Please note that all values here are machine-learned estimates of the indicated method's results, not actual calculations or measurements. Some random noise has been added.

For the binding energy (neutral defects, positive means attraction) of the bismuth-selenium pair (Bi_O–Se_O) in wurtzite ZnO, ML-hybrid DFT (HSE06) yields -0.2 eV.
Turning to the Cd–Mo complex (Cd(In)–Mo(In)) in zincblende InP (F4̄3m), the ML-hybrid DFT (HSE06) pair binding energy (neutral defects, positive if bound) amounts to about 0.43 eV.
For the binding energy for neutral pair from neutral constituents (> 0 is attractive) of N on Sb's site next to interstitial Al in zinc-blende GaSb (F-43m), ML-hybrid DFT (HSE06) yields 2.3 eV.
With ML-hybrid DFT (HSE06), the binding energy (positive if they attract) (between neutral defects) for the As_C–Sb_C pair in 3C-silicon carbide (F-43m) is about 0.5 eV.
The table lists the ML-hybrid DFT (HSE06) association energy (positive if bound) for neutral defects for the Zr-O pair (Zr$_{\mathrm{Zn}}$–O$_{\mathrm{i}}$) in zinc telluride (F-43m) as 4.0 eV.
Property: binding energy Eb (neutral pair from neutral constituents, positive means attraction); system: nickel in an interstitial position adjacent to aluminum in an interstitial position (Ni_i–Al_i) in orthorhombic disilicon dinitride oxide (Cmc21); ML-hybrid DFT (HSE06) value: 1.8 eV.
ML-hybrid DFT (HSE06) | a Pd–Na defect pair (Pd_Zr–Naᵢ) in tetragonal ZrSiO₄ (zirconium silicate) (I4₁/amd, tetragonal) | binding energy (energy released on pairing) for neutral pair from neutral constituents | 6.5 eV
Result for the B-Cd pair (B(i)–Cd(Mg)) in MgO, ML-hybrid DFT (HSE06) level, association energy for neutral pair from neutral constituents (positive if bound): 1.56 eV.
The ML-hybrid DFT (HSE06) functional places the Eb (energy cost of separating the pair) for neutral defects for a vacancy of Al next to vanadium on Al's site in theta-Al2O3 (C2/m) at 6.0 eV.
The predicted binding energy (positive if they attract) (between neutral defects) for a tungsten atom occupying a gallium lattice site next to a fluorine interstitial in beta-gallium(III) oxide (C2/m), using ML-hybrid DFT (HSE06), is about 3.0 eV.
The entry for substitutional cobalt on the W site with an empty Se lattice site as its nearest neighbour in single-layer WSe2 records the ML-hybrid DFT (HSE06) complex binding energy (sum of the two neutral formation energies minus that of the neutral pair) as 1.8 eV.
The entry for substitutional Na on the B site neighboring a N vacancy in cubic BN (F-43m) records the ML-hybrid DFT (HSE06) binding energy E<sub>b</sub> (energy released on pairing) for neutral pair from neutral constituents as 6.9 eV.
The predicted complex binding energy for neutral pair from neutral constituents (> 0 is attractive) for a complex of vanadium in an interstitial position and F in an interstitial position in zinc-blende GaP (F-43m), using ML-hybrid DFT (HSE06), is 2.0 eV.
For a system consisting of a complex of a La-for-Zn substitution and a Bi-for-O substitution in B4 ZnO, the ML-hybrid DFT (HSE06) binding energy of the complex (energy cost of separating the pair) for neutral pair from neutral constituents is 0.29 eV.
Evaluating the binding energy of the complex (neutral pair from neutral constituents, isolated defects minus complex) for a vacant O site neighboring an Au interstitial defect in rutile titania (P4₂/mnm, tetragonal) with ML-hybrid DFT (HSE06) gives 3.7 eV.
We consider P on O's site next to interstitial H in wurtzite ZnO (P63mc), for which the ML-hybrid DFT (HSE06) E_bind (energy cost of separating the pair) for neutral defects is 2.0 eV.
Note that the ML-hybrid DFT (HSE06) E_bind for neutral defects (positive if bound) for Sr on Ga's site next to interstitial Zn in zinc-blende GaSb (F-43m) is about 3.2 eV.
